Estimates, from a fitted model

For each compound: ML-estimated total thermal conductivity [W/(m K)]; ML-estimated Debye temperature [K]; ML-estimated ΔH_f [eV per atom]; ML-estimated Young's modulus [GPa]; ML-estimated average volume per atom [Å³ per atom]
KSbTe$_{2}$: 0.80 160 -0.56 33 35.5
MnSeS3: 2.3 260 -0.44 50 21.8
Mn2LaTeO6: 2.3 410 -2.29 150 12.70
NiCe$_{2}$S$_{4}$: 1.5 300 -1.87 100 20.9
HgMgS2: 1.6 210 -0.93 48 23.6
CrOF: 8 560 -2.65 180 10.75
NaPrS$_{2}$: 2.5 290 -2.05 68 24.4
Sc3SbO3: 2.8 420 -3.01 130 15.42
Sn2OsTb6: 2.2 220 -0.61 90 26.9
Cs$_{4}$MnZn$_{3}$Sb$_{4}$: 1.0 150 -0.45 31 34.7
NiGeAs$_{2}$: 16 300 -0.22 120 17.71
NiGeF6: 4.7 420 -2.53 80 11.79
Ba$_{5}$Sn$_{2}$P$_{6}$: 1.2 240 -1.01 58 30.7
CuPtSi: 16 290 -0.44 160 13.51
InCu$_{0.55}$Ag$_{0.4}$Te$_{0.8}$S$_{1.2}$: 1.1 200 -0.45 51 25.7
K$_{2}$Zn$_{3}$Te$_{4}$: 1.0 170 -0.81 31 31.1